Surrogate-model predictions

At the ML-estimated HSE06 level, a vacant Hf site as a nearest neighbour of one Cu atom in an interstitial position in polar orthorhombic HfO2 shows a binding energy with the Fermi level at the host's own trapped hole's level of 1.8 eV.
At the ML-HSE06 level, the P_Ga-H_i pair in CuAu-I ordered InGaAs2 (P-4m2) (an ordered alloy) shows a binding energy associated with P_Ga(0) + H_i(+1) → P_Ga–H_i(+1) of 0.97 eV.
At the surrogate HSE06 level, a Li interstitial next to a Li atom at an interstitial site in α-GaN shows a complex binding energy, Li_i(+1) + Li_i(+1) → Li_i–Li_i(+2) of -0.29 eV.
According to ML-estimated HSE06, Hf replacing a Ga atom next to a La_Ga substitution in β-Ga2O3 has a binding energy (positive if they attract) (Hf_Ga(+1) + La_Ga(+1) → Hf_Ga–La_Ga(+2)) of -0.13 eV.
At the estimated HSE06 level, C on O's site next to interstitial O in monoclinic ZrO2 (P21/c) shows a pair binding energy at total charge -4 of -0.59 eV.
According to estimated HSE06, the nearest-neighbour pair of In substituting for Al and an extra Ni atom between lattice sites in θ-Al2O3 has a binding energy of the neutral pair of 0.31 eV.
According to ML-HSE06, one Ti atom in place of a host B atom as a nearest neighbour of S on the N sublattice in hexagonal BN has a binding energy (positive if they attract) (S_N(+1) + Ti_B(+1) → S_N–Ti_B(+2)) of -0.95 eV.
At the ML-predicted HSE06 level, one La atom in place of a host Ga atom directly beside the Be_Ga substitutional defect in zinc-blende GaAs (F-43m) shows a binding energy for E_F pinned at the conduction band's bottom of 0.21 eV.